Calculated results with some random noise added

{"compound": "α-SnO", "space_group": "P4/nmm", "system": "complex of substitutional yttrium on the tin sublattice and the oxygen vacancy", "method": "approximate HSE06", "remark": "Y_Sn–v_O(+3) has rearranged away from the named sites", "charge-conserving binding energy for Y_Sn(+1) + v_O(+2) → Y_Sn–v_O(+3) [eV]": -0.58}
{"compound": "rhombohedral LaAlO3", "system": "single Si atom replacing Al immediately neighbouring the O vacancy", "method": "approximate HSE06", "transition level above valence band (+2/+1) [eV]": 3.68}
{"compound": "zinc-blende GaP", "space_group": "F-43m", "system": "nearest-neighbor pair of a V_P vacancy and Te on the P site", "method": "approximate HSE06", "remark": "Te_P–v_P can rearrange into a lower defect; v_P can rearrange into a lower defect", "E_B (neutral) [eV]": 1.83}
{"compound": "HfZrO4", "space_group": "Pc", "system": "single H interstitial directly beside Al on the Hf sublattice, an ordered alloy", "method": "approximate HSE06", "association energy for Al_Hf(-1) + H_i(+1) → Al_Hf–H_i(0) [eV]": 0.54}